Hf₄Ir₅Au (P4/mmm) was studied in ML-DFT (r2SCAN), where its ε″ (interband, 5 eV) equals 14.
Mg₂MnSb₂ (C2/m) was studied in ML-DFT (r2SCAN), where its logarithmic volume derivative of the magnetic moment equals 0.3.